Learned estimates of DFT results for materials that may not exist (not calculations):

Compound	Space group	Method	Estimated smallest direct gap including spin–orbit coupling (SOC) [eV]
Cs2SrThF8	I-4m2	ML-r²SCAN	7.30